Approximate values: calculated results with some random noise added.

The approximate r²SCAN+rVV10 with HSE06 band edges functional places the band offset VBM(TeO2) − VBM(In2Se3-tet) for monolayer In2Se3-tet stacked on monolayer TeO2 (remark: this method failed a lab check: barrier for holes) at -1.32 eV.
At the approximate DFT (r2SCAN) level, the upper bound on the 3D migration barrier for interstitial H (H_i) diffusion in wurtzite AlN (No. 186, charge state -1) is 2.83 eV.
In the approximate hybrid DFT (HSE06) description of the F-vacancy pair (F_O–V_Ge) in hexagonal GeO2 (remark: F_O–v_Ge can rearrange into a lower defect; v_Ge can rearrange into a lower defect), the association energy (positive if bound) for F_O^+1 + V_Ge^-2 → (F_O–V_Ge)^-1 is 3.67 eV.
The approximate DFT (r2SCAN) functional places the energy to transfer the dopant from the Al0.25Ga0.75N interior to the interface for P replacing N at the interface between Al0.25Ga0.75N and the GaN(0001) substrate (0.71 × 10¹⁴ atoms per square centimeter) at -0.29 eV.
For a Σ19 grain boundary on the (331) plane of copper with carbon in interstitial hole 1, approximate DFT (r2SCAN) gives the E_seg per defect as about -0.8 eV.
Q: What is the approximate DFT (r2SCAN) Gibbs free energy of grain boundary segregation for Sc solute in Mo at 500 K? A: -0.42 eV.
With exchange and correlation described by approximate DFT (r2SCAN), the highest transition state energy for dopant hopping for vacancy-mediated Si diffusion on the Ag sublattice in fcc Ag (No. 225) is 0.23 eV.
